# Surrogate-model predictions for possibly hypothetical materials (not simulated directly)

Compound	Space group	Theory	K_0 [GPa]
Zr2NbIn	Immm	ML-r2SCAN meta-GGA	112
CuFe5N4	C2/m	ML-r2SCAN meta-GGA	159
BaMnS3	Pnma, No. 62	ML-r2SCAN meta-GGA	44.0
Cr3Ir7	P21/m	ML-r2SCAN meta-GGA	291
LuMg2S3	P-3m1, No. 164	ML-r2SCAN+rVV10	89
Hf5NbNiSb3	Pmm2, No. 25	ML-r2SCAN meta-GGA	134
Hf2InPd9	P4/mmm, No. 123	ML-r2SCAN meta-GGA	180
C19H12INO	P21	ML-r2SCAN+rVV10	11.7
CrSbS2	R-3m	ML-r2SCAN meta-GGA	74
Tl2HfF6	P-3m1	ML-r2SCAN meta-GGA	30.9
BaSnOS	Pnma	ML-r2SCAN+rVV10	35.1
Ti5MoN6	P-3m1	ML-r2SCAN meta-GGA	305
FeMn3Ti4	P4/mmm, No. 123	ML-r2SCAN meta-GGA	100
Au2Sn10Sr	Fmmm, No. 69	ML-r2SCAN meta-GGA	53
MoMnRh2	I4/mmm	ML-r2SCAN meta-GGA	221
F6Fr2O7S3	P1, No. 1	ML-r2SCAN+rVV10	13.3
Nb3AsS6	P6322	ML-r2SCAN+rVV10	73
BeLa3PS7	P6_3, No. 173	ML-r2SCAN meta-GGA	54
CrMg3N8Ta3	Pca2_1, No. 29	ML-r2SCAN meta-GGA	219
Dy2Er3Ge2Sc3Y10	Fd-3m, No. 227	ML-r2SCAN meta-GGA	47.7
As4Co6Ni	P-6m2, No. 187	ML-r2SCAN meta-GGA	174
AuNi2Sn	Fm-3m, No. 225	ML-r2SCAN meta-GGA	166
K3La2MnNi4	P-4m2, No. 115	ML-r2SCAN meta-GGA	23.9
Fe5CoH2	I4/mcm	ML-r2SCAN meta-GGA	172
Sr3Pt4La4	I-43m	ML-r2SCAN meta-GGA	50.5
Co2Ga9	P21/c	ML-r2SCAN meta-GGA	100
Ba2Ge3Pt	Fmmm, No. 69	ML-r2SCAN meta-GGA	58
Cr3MnZr2	C2/m, No. 12	ML-r2SCAN meta-GGA	86
AlCo2Mg	P4/mmm, No. 123	ML-r2SCAN meta-GGA	105
Cs2GeMgTe4	I-42m, No. 121	ML-r2SCAN+rVV10	18.7
strontium selenide	P1, No. 1	ML-r2SCAN meta-GGA	40.4
AsRbS4Sr2Y2	C2/m, No. 12	ML-r2SCAN meta-GGA	49.6